At the ML-r2SCAN+rVV10 level, triclinic C7H7KO6S (P-1, triclinic) shows a predicted band gap of 3.7 eV.

At the ML-r2SCAN+rVV10 with HSE06 band edges level, I41md TaP(001) on I4/mmm Ba2SnO4(001) (remark: this method failed a lab check) shows an electron barrier of 0.2 eV.

At the ML-r²SCAN level, the (100) surface of Fe8OPb7 (Fm-3m) shows an adsorption energy of N by r2SCAN of 0.2 eV.

At the ML-r2SCAN+rVV10 level, cubic AuBeGe (F-43m, cubic) shows a shear modulus of 18 GPa.

According to ML-r2SCAN+rVV10, amorphous Sn0.4Nb0.39Zr0.21O2.2 (remark: a learned potential made the glass) has a Young's modulus of 105 GPa.

At the ML-HSE06 with spin–orbit coupling level, the GaAs/SiGe (37.5% Ge) heterojunction on a (110) Ge substrate (remark: this method failed a lab check) shows an electron barrier from the first layer into the second of -0.2 eV.

According to ML-r2SCAN+rVV10, MoSSe monolayer (S side down)/CoSi2(111) has a unrelaxed work of separation of 0.4 J/m².

At the ML-r2SCAN with HSE06 band edges level, an O-site vacancy in monoclinic Rb6Ho(BO3)3 (P2_1/c, monoclinic) (remark: further charges may be stable; 4f levels left out) shows a transition level above valence band (+1/0) of 3.0 eV.

At the ML-r2SCAN+rVV10 with HSE06 band edges level, monolayer SnS on HfN(100) (remark: this method failed a lab check) shows an electron barrier of 0.5 eV.

At the ML-r²SCAN level, orthorhombic TlAl3V4O16 (C222, orthorhombic) shows a bulk modulus of 119 GPa.

According to ML-r²SCAN, yttrium dissolved at low concentration in fcc Au has a heat of solution from its element of -2.7 eV.

At the ML-r2SCAN, without spin-orbit coupling, over all directions level, orthorhombic K3LiAlSbO6 (Pca2_1, orthorhombic) shows an electron effective mass of 0.5 electron masses.

According to ML-r²SCAN, the ZnO(10-10)/Pt3Te4 interface has an interface energy of 1.2 J/m².

At the ML-HSE06 level, Ni replacing Ge in chalcopyrite BeGeAs2 (remark: further charges may be stable) shows a transition level above valence band (0/-1) of 0.2 eV.

At the ML-r²SCAN level, a (001) slab of orthorhombic ZrMo2O7 (Pnna, orthorhombic) shows a work function of 5.3 eV.

According to ML-r2SCAN+rVV10, SrCl2(110) grown on SrSe(100) (remark: this method failed a lab check) has a work of separation of 0.5 J/m².